Machine-learning estimates, not calculations

surrogate r²SCAN+rVV10 predicts that tetragonal MgH2(100) on tetragonal BaTiO3(100) has a work of separation of 1.04 J/m^2.

surrogate r²SCAN+rVV10 predicts that cubic LiBr(100) on chalcopyrite CaGeN2(001) has a work of separation of 0.85 J/m^2.

surrogate r²SCAN+rVV10 predicts that hexagonal LiPd(10-10) on hexagonal NbN(10-12) has a work of separation of 3.3 J/m^2.

surrogate r²SCAN+rVV10 predicts that Fm-3m NbN(100) on Fd-3m Y2Ti2O7(100) (remark: this method failed a lab check: work of separation) has a work of separation of 1.45 J/m^2.

surrogate r²SCAN+rVV10 predicts that cubic Fe(111) on zinc-blende BeTe(111)B (remark: this method failed a lab check: work of separation) has a work of separation of 1.74 J/m^2.

surrogate r²SCAN+rVV10 gives Pcca BiGaO3(010) on Pnna BiNbO4(010) a work of separation of 1.57 J/m^2.

surrogate r²SCAN+rVV10 gives cubic LaZn(100) on hexagonal Sr(10-10) a work of separation of 1.42 J/m^2.

surrogate r²SCAN+rVV10 gives rhombohedral ZnTiO3(0001) on rhombohedral LiRhO2(0001) a work of separation of 1.65 J/m^2.

surrogate r²SCAN+rVV10 gives tetragonal Hf2Si(211) on AlB2-type YSi2(11-20) a work of separation of 2.62 J/m^2.

surrogate r²SCAN+rVV10 gives cubic ZrRh3(111) on α-Al(111) a work of separation of 4.84 J/m^2.

surrogate r²SCAN+rVV10 gives monoclinic NbTe2(10-1) on antiperovskite K3OI(100) (remark: this method failed a lab check: work of separation) a work of separation of 0.71 J/m^2.

surrogate r²SCAN+rVV10 predicts that cubic RbCl(100) on tetragonal Ba4As2O(001) has a work of separation of 0.34 J/m^2.

surrogate r²SCAN+rVV10 gives cubic Rb2S(110) on hexagonal LiO(0001) a work of separation of 1.03 J/m^2.

surrogate r²SCAN+rVV10 predicts that La(001) deposited on AlF3(11−20) (rhombohedral trifluoride type) (remark: this method failed a lab check: a work of adhesion's change between two substrates) has a work of separation of 0.65 J/m^2.

surrogate r²SCAN+rVV10 gives tetragonal MnIr(112) on B2 YAg(100) a work of separation of 3.64 J/m^2.

surrogate r²SCAN+rVV10 gives orthorhombic Y3Ge4(001) on orthorhombic ScGe(111) a work of separation of 1.64 J/m^2.

surrogate r²SCAN+rVV10 predicts that Immm V3B4(001) on P3121 IrGe4(10-11) has a work of separation of 3.46 J/m^2.

surrogate r²SCAN+rVV10 predicts that A15 Nb3Au(110) on bcc Cs(110) has a work of separation of 0.99 J/m^2.

surrogate r²SCAN+rVV10 gives rhombohedral RbLaS2(10-14) on orthorhombic Sc2Te3(001) a work of separation of 0.49 J/m^2.

surrogate r²SCAN+rVV10 predicts that Fm-3m LuS(100) on I4/mcm CoSn2(110) has a work of separation of 1.52 J/m^2.

surrogate r²SCAN+rVV10 predicts that bcc Li(100) on hexagonal BaNiO3(11-20) (remark: this method failed a lab check: work of separation) has a work of separation of 2.29 J/m^2.

surrogate r²SCAN+rVV10 gives orthorhombic CaTi2O4(001) on post-perovskite CaPtO3(110) (remark: this method failed a lab check: work of separation) a work of separation of 3.64 J/m^2.

surrogate r²SCAN+rVV10 gives tetragonal Mo5Ge3(100) on pyroxene-type BiGaO3(100) (remark: this method failed a lab check: work of separation) a work of separation of 1.64 J/m^2.

surrogate r²SCAN+rVV10 predicts that marcasite-type NiSb2(010) on cubic NaCl(100) (remark: this method failed a lab check: work of separation) has a work of separation of 0.21 J/m^2.

surrogate r²SCAN+rVV10 gives A15 Nb3Te(110) on cubic LiBr(100) (remark: this method failed a lab check: work of separation) a work of separation of 0.69 J/m^2.

surrogate r²SCAN+rVV10 predicts that bcc Li(110) on tetragonal LaCuOS(101) (remark: this method failed a lab check: work of separation) has a work of separation of 1.27 J/m^2.

surrogate r²SCAN+rVV10 predicts that tetragonal CuMnAs(001) on rhombohedral RbSmSe2(10-14) (remark: this method failed a lab check: work of separation) has a work of separation of 1.04 J/m^2.

surrogate r²SCAN+rVV10 predicts that cubic Cs2SnCl6(111) on trigonal La2O2S(0001) has a work of separation of 0.37 J/m^2.

surrogate r²SCAN+rVV10 predicts that fcc Pb(111) on fcc Cu(100) has a work of separation of 1.98 J/m^2.

surrogate r²SCAN+rVV10 predicts that NiAs-type RhTe(10-10) on monoclinic Pt3Si(10-1) has a work of separation of 1.85 J/m^2.

surrogate r²SCAN+rVV10 gives P63/mmc Ho(10-11) on C2/m NbAs2(20-1) a work of separation of 3.29 J/m^2.

surrogate r²SCAN+rVV10 gives tetragonal Sr2TiO4(001) on monoclinic NdSe2(100) a work of separation of 0.57 J/m^2.